Neither calculated nor measured, every value below is a machine-learned model's estimate of what the named method would find. Some random noise has been added.

We consider tetragonal zirconia-type HfO2 (101) coated with Ag (111), with C at a dose of 1.1e15 cm^-2 at the boundary (remark: this method failed a lab check: a work of adhesion's change between two substrates), for which the ML-estimated r2SCAN+rVV10 work of separation (relaxed, with the impurity staying on whichever surface gives the lower energy) is 0.75 J/m2.
Note on an interface holding Ti at a coverage of 0.20 ML between Au (111) and RhSi (001) (remark: this method has passed no lab check, and failed one on pairs that react): relaxed work of separation with ML-estimated r2SCAN+rVV10 is 2.3 J/m2.
With exchange and correlation described by ML-estimated r²SCAN, the work of separation after relaxation for W (110)/quartz-type SiO2 (0001) with Cl at 12.2 atoms per nm² between film and substrate (remark: not checked against measurements) is 0.0 J/m2.
If you need the work of separation for Rh (001) in contact with tetragonal zirconia-type HfO2 (001) across an interface containing B at a dose of 7.9e14 cm^-2 (remark: not checked against measurements), ML-estimated r²SCAN gives 1.1 J/m2.
Estimated relaxed interfacial work of separation for CuPd (110) on Hf-terminated SrHfO3 (101) with N at a coverage of 0.60 ML where the two meet (remark: this method failed a lab check: a work of adhesion's change between two substrates) (ML-estimated r2SCAN+rVV10): 0.4 J/m2.
The ML-estimated r²SCAN result for the relaxed work of separation of Ni (111) on polar orthorhombic hafnia-type ZrO2 (100) with a sheet density of 7.8e14 S atoms per cm² where the two meet (remark: not checked against measurements) is 0.02 J/m2.
The predicted relaxed adhesion energy (work per area to split the interface, minimized over which surface keeps the impurity) for Ti (0001) on HfC (001) with Mn at a dose of 8.4e14 cm^-2 where the two meet (remark: this method has passed no lab check, and failed one on pairs that react), using ML-estimated r2SCAN+rVV10, is about 4.12 J/m2.
The ML-estimated r²SCAN result for the work of separation after relaxation of Rh (111) deposited over 8.0 atoms of Mn per square nanometre on rutile-type TiO2 (101) (remark: not checked against measurements) is 1.5 J/m2.
Property: relaxed separation work (lower of the values for leaving the impurity on the film or on the substrate); system: Ag (111)/rock salt-type TaN (001) with 0.94 ML of H between film and substrate (remark: not checked against measurements); ML-estimated r²SCAN value: 0.63 J/m2.
